Output of a DFT surrogate for known or invented materials (not simulated directly)

[ML-r2SCAN meta-GGA] ZrO2 with a NiC overlayer (remark: a learned potential made the glass; this method failed a lab check): effective work function = 4.28 eV
[ML-r2SCAN meta-GGA] Al2O3 with a crystalline Ti3Zn overlayer, interfacial oxygen 7 nm⁻² (remark: a learned potential made the glass; this method failed a lab check): effective work function = 3.74 eV
[ML-r2SCAN meta-GGA] HfSiO4 with a BeNb overlayer (remark: a learned potential made the glass; this method failed a lab check): effective work function = 4.00 eV
[ML-r2SCAN meta-GGA] SiO2 with a BiRu overlayer (remark: a learned potential made the glass; this method failed a lab check): effective work function = 3.93 eV
[ML-r2SCAN meta-GGA] La3Mg on amorphous HfO2 with 2 O/nm² between them (remark: a learned potential made the glass; this method failed a lab check): effective work function = 3.29 eV
[ML-r2SCAN meta-GGA] HfO2 with a crystalline Zr3MoN4 overlayer (remark: a learned potential made the glass; this method failed a lab check): effective work function = 3.48 eV
[ML-r2SCAN meta-GGA] Cu3Hf on amorphous SiO2 (remark: a learned potential made the glass; this method failed a lab check): effective work function = 4.00 eV
[ML-r2SCAN meta-GGA] Al2O3 with a crystalline Ru3Hf overlayer (remark: a learned potential made the glass; this method failed a lab check): effective work function = 4.31 eV
[ML-r2SCAN meta-GGA] Al2O3 with a Hf3Pd overlayer (remark: a learned potential made the glass; this method failed a lab check): effective work function = 3.72 eV
[ML-r2SCAN meta-GGA] SiO2 with a Cd3Bi overlayer (remark: a learned potential made the glass; this method failed a lab check): effective work function = 3.95 eV
[ML-r2SCAN meta-GGA] Al2O3 with a HfRu overlayer, interfacial oxygen 2 nm⁻² (remark: a learned potential made the glass; this method failed a lab check): effective work function = 3.94 eV
[ML-r2SCAN meta-GGA] Al2O3 with a ReW overlayer (remark: a learned potential made the glass; this method failed a lab check): effective work function = 4.14 eV
[ML-r2SCAN meta-GGA] Al2O3 with a crystalline Hf3TiN4 overlayer, interfacial oxygen 7 nm⁻² (remark: a learned potential made the glass; this method failed a lab check): effective work function = 4.88 eV
[ML-r2SCAN meta-GGA] HfO2 with a crystalline PdC overlayer (remark: a learned potential made the glass; this method failed a lab check): effective work function = 4.38 eV
[ML-r2SCAN meta-GGA] Al2O3 with a crystalline Mo3Ti overlayer (remark: a learned potential made the glass; this method failed a lab check): effective work function = 4.15 eV
[ML-r2SCAN meta-GGA] HfO2 with a crystalline SrN overlayer, interfacial oxygen 7 nm⁻² (remark: a learned potential made the glass; this method failed a lab check): effective work function = 3.95 eV
[ML-r2SCAN meta-GGA] Al2O3 with a RhIr overlayer (remark: a learned potential made the glass; this method failed a lab check): effective work function = 4.87 eV
[ML-r2SCAN meta-GGA] HfO2 with a NiTi overlayer, interfacial oxygen 7 nm⁻² (remark: a learned potential made the glass; this method failed a lab check): effective work function = 3.86 eV
[ML-r2SCAN meta-GGA] TlNb on amorphous ZrO2 (remark: a learned potential made the glass; this method failed a lab check): effective work function = 4.04 eV
[ML-r2SCAN meta-GGA] Al2O3 with a crystalline Zn3Tl overlayer, interfacial oxygen 2 nm⁻² (remark: a learned potential made the glass; this method failed a lab check): effective work function = 4.48 eV
[ML-r2SCAN meta-GGA] ZrO2 with an Al3Zn overlayer (remark: a learned potential made the glass; this method failed a lab check): effective work function = 3.64 eV
[ML-r2SCAN meta-GGA] Au3Ga on amorphous ZrO2 (remark: a learned potential made the glass; this method failed a lab check): effective work function = 4.30 eV
[ML-r2SCAN meta-GGA] Al2O3 with a ZrNi3 overlayer (remark: a learned potential made the glass; this method failed a lab check): effective work function = 4.06 eV
[ML-r2SCAN meta-GGA] largely disordered SrZr on amorphous Al2O3 with 4.5 O/nm² between them (remark: a learned potential made the glass; this method failed a lab check): effective work function = 3.09 eV
[ML-r2SCAN meta-GGA] Mo3W on amorphous HfO2 (remark: a learned potential made the glass; this method failed a lab check): effective work function = 3.83 eV
[ML-r2SCAN meta-GGA] SiO2 with a Mg3Re overlayer (remark: a learned potential made the glass; this method failed a lab check): effective work function = 3.27 eV
[ML-r2SCAN meta-GGA] W3V on amorphous HfSiO4 (remark: a learned potential made the glass; this method failed a lab check): effective work function = 4.19 eV
[ML-r2SCAN meta-GGA] ZrO2 with a ReY overlayer, interfacial oxygen 2 nm⁻² (remark: a learned potential made the glass; this method failed a lab check): effective work function = 3.48 eV
[ML-r2SCAN meta-GGA] Al2O3 with a largely disordered La3Ta overlayer, interfacial oxygen 7 nm⁻² (remark: a learned potential made the glass; this method failed a lab check): effective work function = 2.98 eV
[ML-r2SCAN meta-GGA] Al2O3 with a crystalline Ti3Mg overlayer, interfacial oxygen 4.5 nm⁻² (remark: a learned potential made the glass; this method failed a lab check): effective work function = 3.45 eV
[ML-r2SCAN meta-GGA] BiNb on amorphous Al2O3 (remark: a learned potential made the glass; this method failed a lab check): effective work function = 4.42 eV
[ML-r2SCAN meta-GGA] HfO2 with a largely disordered Ta3V overlayer (remark: a learned potential made the glass; this method failed a lab check): effective work function = 3.77 eV